Neural-network predictions for possibly hypothetical materials (not first-principles results).

Zr<sub>2</sub>Mo<sub>6</sub>N<sub>3</sub> [Pmma, No. 51] by ML-r2SCAN -> B/G 2.0
Cu<sub>8</sub>Al<sub>2</sub>Sn [C2/m, No. 12] by ML-r2SCAN -> B/G 2.9